Machine-learning estimates, not calculations

Task: estimate the ML-predicted HSE06 result for Si at an O site next to W at a Ti site in tetragonal SrTiO3 (I4/mcm).
Answer: association energy for Si_O(-2) + W_Ti(+2) → Si_O–W_Ti(0) 0.82 eV

Q: What does surrogate r2SCAN give for interstitial Zr diffusion in Si3N4 (P63/m) (β-phase, charge 0)?
A: The migration barrier is 0.65 eV.

Q: What does ML-predicted HSE06 give for Be on Al's site next to C on O's site in α-Al2O3 (R-3c)?
A: The stabilization energy of the pair in Be_Al(-1) + C_O(0) → Be_Al–C_O(-1) is 0.27 eV.

Q: What does estimated HSE06 give for the nearest-neighbour configuration of the Ca-on-Al substitution and substitutional Sr on the Al site in zinc-blende AlAs (remark: shallow levels aren't counted)?
A: The -1/-2 thermodynamic level (from VBM) is 0.89 eV.

Q: What does ML-predicted HSE06 give for interstitial F next to interstitial O in α-quartz SiO2 (P3221) (remark: shallow levels aren't counted)?
A: The thermodynamic -1/-3 level above the valence band is 5.3 eV.

Task: estimate the ML-HSE06 result for the Al_Si substitutional defect and Al at a site normally held by Si side by side in 4H-SiC (P63mc).
Answer: stabilization energy of the pair in Al_Si(-1) + Al_Si(-1) → Al_Si–Al_Si(-2) -0.52 eV

Q: What does ML-HSE06 give for a single Zn atom replacing Al adjacent to the Cl_i defect in rhombohedral LaAlO3?
A: The charge-neutral pair binding energy is 2.05 eV.

Task: estimate the ML-HSE06 result for a Li_i interstitial beside a Mo_Ga substitution in β-Ga2O3 (C2/m) (remark: shallow levels aren't counted).
Answer: energy of the +3/+2 transition below the conduction band bottom 2.48 eV

Task: estimate the surrogate HSE06 result for the nearest-neighbour configuration of a single Na atom replacing Cu and the Sb-on-Cu substitution in cuprite Cu2O.
Answer: charge-conserving binding energy for Na_Cu(0) + Sb_Cu(0) → Na_Cu–Sb_Cu(0) 0.15 eV

Task: estimate the surrogate HSE06 result for the nearest-neighbour pair of a single Al atom replacing In and a single Sr atom replacing In in c-In2O3 (remark: shallow levels aren't counted).
Answer: thermodynamic charge transition level (+1/0) from the valence band 0.51 eV

Q: What does estimated HSE06 give for a nearest-neighbor pair of a Mg_Ga substitution and Hf replacing a Ga atom in wurtzite GaN?
A: The binding energy for E_F pinned at the conduction band's bottom is 0.54 eV.

Task: estimate the ML-estimated HSE06 result for the nearest-neighbour pair of N at a site normally held by O and the F interstitial in rock-salt MgO (remark: shallow levels aren't counted).
Answer: 0/-1 level below the conduction band minimum 4.14 eV

Q: What does surrogate HSE06 give for Ta on B's site next to a vacancy of N in h-BN?
A: The binding energy of the +2 complex is 2.17 eV.

Q: What does estimated HSE06 give for a complex of a B atom occupying a Si site and Zr substituting for Si in silicon?
A: The binding energy of the complex formed via B_Si(-1) + Zr_Si(0) → B_Si–Zr_Si(-1) is 0.32 eV.

Q: What does ML-predicted HSE06 give for a complex of O on the C site and a Cr_i interstitial in diamond (C) (remark: shallow levels aren't counted)?
A: The transition level above valence band (+1/0) is 2.48 eV.

Q: What does ML-predicted HSE06 give for a single Cu interstitial paired with Mn at an interstitial site at nearest-neighbour distance in molybdenite (MoS2) (P63/mmc)?
A: The equilibrium binding energy at the conduction band's bottom is 0.9 eV.

Q: What does ML-predicted HSE06 give for a single O vacancy immediately neighbouring the Li-on-Zr substitution in HfZrO4 (Pc) (an ordered alloy) (remark: shallow levels aren't counted)?
A: The transition level below conduction band (+1/-1) is 4.24 eV.

Q: What does ML-predicted HSE06 give for the Y_Ga substitutional defect directly beside Te on the O sublattice in crystalline InGaZnO4, with Ga and Zn ordered in rows (remark: shallow levels aren't counted)?
A: The transition level above valence band (+2/0) is 1.29 eV.

Q: What does ML-estimated HSE06 give for a complex of a Cu_i interstitial and a Ni atom at an interstitial site in monoclinic HfO2 (P21/c)?
A: The binding energy, neutral complex from neutral partners is 0.56 eV.

Q: What does surrogate HSE06 give for Zr on Y's site next to interstitial Be in cubic Y2O3?
A: The association energy for Zr_Y(+1) + Be_i(0) → Zr_Y–Be_i(+1) is 0.32 eV.

Q: What does ML-estimated r2SCAN give for P_Mo with a neighbouring V_Mo in bcc Mo?
A: The migration enthalpy is 1.44 eV.

Task: estimate the ML-HSE06 result for Ga substituting for In as a nearest neighbour of substitutional Mg on the In site in zinc-blende InP (F-43m).
Answer: fixed-charge binding energy (q = -1) -0.01 eV

Task: estimate the ML-HSE06 result for the Ta_Ge substitutional defect paired with the V_Ge defect at nearest-neighbour distance in germanium (remark: shallow levels aren't counted).
Answer: transition level for 0/-1 relative to the VBM 0.09 eV

Q: What does ML-estimated r2SCAN give for Co in interstitial configuration with charge +3 in GaAs (zinc-blende)?
A: The migration barrier is 1.14 eV.